Learned estimates of DFT results for known or invented materials.

When the spinel-structured MgGa$_{2}$O$_{4}$(001)/Hf(0001) interface is calculated with ML-r2SCAN+rVV10 with HSE06 band edges, the n-SBH is 0.65 eV.
When the HfO$_{2}$(110) (polar orthorhombic hafnia type)/TiN(001) interface is calculated with ML-r2SCAN+rVV10 with HSE06 band edges, the n-SBH is 2.04 eV.
When the fluorite-structured BaF$_{2}$(111)/TiN(001) interface is calculated with ML-r2SCAN+rVV10 with HSE06 band edges, the n-SBH is 1.71 eV.
We ran ML-r2SCAN+rVV10 with HSE06 band edges on the wurtzite-structured GaN(11$\bar{2}$0)/W(110) interface and found that its n-SBH is 0.98 eV.